Compound	Space group	Method	Remark	Estimated energy band gap [eV]
Ti-Fe-Ir-Rh compound Ti₅Fe₆Ir₅Rh₄	P4/mmm, #123	ML-DFT-r2SCAN	-	0.00
Pd2InAl	P21	ML-DFT-r2SCAN	-	0.00
Ba2Ru2ZnSb4	Pm-3n	ML-DFT-r2SCAN	-	0.00
Ac-Fe-Pt compound AcFePt₂	R3̄m, #166	ML-DFT-PBEsol	-	0.00
Na6MnCuClO3F7	C2	ML-r2SCAN+U	-	1.14
barium tin germanide Ba₈Sn₂Ge	C2/m, #12	ML-DFT-r2SCAN	-	0.00
As₂CaCoO₇	P2₁/c, #14	ML-r2SCAN+U	-	3.23
Mg-Ir-Pd compound Mg₅IrPd₄	P4/mmm, #123	ML-DFT-r2SCAN	-	0.00
CuGa	P6/mmm	ML-DFT-r2SCAN	-	0.00
lithium cadmium tin sulfide Li₂CdSnS₄	Pc, #7	ML-DFT-r2SCAN	-	2.61
Al₆Fe₃Pd₁₇Pt₂Y₃	C2/m, #12	ML-DFT-r2SCAN	-	0.00
Sr-Mg-Zn compound SrMg₃Zn₂	P6/mmm, #191	ML-DFT-r2SCAN	-	0.00
Tb-Co-Ga compound TbCoGa	Pnma, #62	ML-DFT-r2SCAN	4f levels left out	0.00
BCr₄Ru₂Si₃Sr	I4mm, #107	ML-DFT-r2SCAN	-	0.00
Nb-Mn-Ni compound NbMn₂Ni₉	I4mm, #107	ML-DFT-r2SCAN	-	0.00
lithium europium yttrium selenide LiEuYSe₃	C2/m, #12	ML-r2SCAN+rVV10	-	0.00